Surrogate-model predictions

We ran estimated r2SCAN+rVV10 on the hexagonal technetium (10-10)/tetragonal Cr5B3 (001) interface and found that its work of separation W_sep is 5.92 J/m2. When the monoclinic niobium diarsenide (20-1)/hexagonal Pt2Si3 (0001) interface is calculated with estimated r2SCAN+rVV10, the work of separation W_sep is 1.99 J/m2. When P63/mmc Nb2GaC(0001) on P63/mmc Li3As(0001) is calculated with estimated r2SCAN+rVV10 (remark: this method failed a lab check: work of separation), the work of separation W_sep is 1.54 J/m2. When the cubic lanthanum dihydride (111)/cubic PtAl (111) interface is calculated with estimated r2SCAN+rVV10, the work of separation W_sep is 3.06 J/m2.